A fitted model's guesses for materials that may not exist (not first-principles results):

Formula; Symmetry; Case; Functional; Remark; Result
V₂Mn₂C; P4/mmm, no. 123; -; ML-GGA-PBEsol; -; bulk modulus B 256 GPa
CaCo₂Si₂; P4/nmm, no. 129; -; ML-r²SCAN; -; bulk modulus B 124 GPa
Nd₂Mn₂O₇; P6̄m2, no. 187; -; ML-r2SCAN+U; without LO-TO splitting; top zone-centre optical mode 726 cm^-1
Ca₂O(SeO₄); C2/m, no. 12; -; ML-r²SCAN; -; hole eff. mass 3.4 m₀
Ag₂InGaS₄; I4̄, no. 82; Si-for-Ga substitution; ML-HSE; further charges may be stable; (+1/0) charge transition level above the VBM 1.82 eV
Re₁₇Fe₁₂(1 0 0) surface; I4̄3m, no. 217; -; ML-RPBE; -; E_ads(H) from RPBE -0.69 eV
Y₅ZrAl₉Co₂Te; P4/mbm, no. 127; -; ML-r²SCAN; -; plasma frequency 2.18 eV
Rh4Lu; P63/mmc; -; ML-r2SCAN+rVV10; -; estimated band gap E_g 0.00 eV
Al(111)/Na₂O(111) stack; -; -; ML-r2SCAN+rVV10; this method failed a lab check; ideal work of separation (W_sep) 0.47 J m⁻²
CrAu₅; Cmmm, no. 65; -; ML-r²SCAN; -; bulk resistivity at room temperature 10.5 uOhm cm
Ca₂Lu₃V₃Ni₂O₁₆; P1̄, no. 2; -; ML-HSE; -; estimated band gap E_g 4.11 eV
Mg4InPSe4; P63mc; -; ML-r2SCAN+rVV10; -; modulus of rigidity (G) 18.8 GPa
Hg₂GeSe₄; I4̄, no. 82; neutral Se-site vacancy, Se-rich limit; ML-r2SCAN+rVV10; -; defect formation enthalpy ΔH_f 1.54 eV
amorphous (SiO₂)₀.₉₈₅(Al₂O₃)₀.₀₁₅; -; -; ML-r2SCAN+rVV10; a learned potential made the glass; density ρ 2.22 g cm⁻³
amorphous As40Bi26Te34; -; -; ML-r2SCAN+rVV10; a learned potential made the glass; ΔE_f 0.01 eV atom⁻¹
Mg₂GeS₄; Fd3̄m, no. 227; Mg vacancy (V_Mg) diffusion, ion charge: 2, path: the easiest; ML-HSE06 on a learned potential's paths; -; activation energy for migration 0.70 eV